| Formula | Functional | Remark | Electron barrier from the first layer into the second [eV] |
|---|---|---|---|
| junction between AlAsSb (Sb fraction 0.625) and GaAsSb (Sb fraction 0.8125) on a (110) InP substrate | ML-HSE06 + SOC | this method failed a lab check | -0.06 |